crystal & symmetry & functional & surface energy [J/m²] \\
\hline
(10-10) hexagonal Sr2Si surface & P-62m & ML-r2SCAN meta-GGA & 0.6 \\
(013) orthorhombic K3CrCu2Ge2O surface & Immm & ML-r2SCAN meta-GGA & 0.4 \\
(101) orthorhombic Ba2Sb3 surface & Immm & ML-r2SCAN+rVV10 & 0.5 \\
(211) tetragonal Cu2BeCl4 surface & I-42m & ML-r2SCAN+rVV10 & 0.3 \\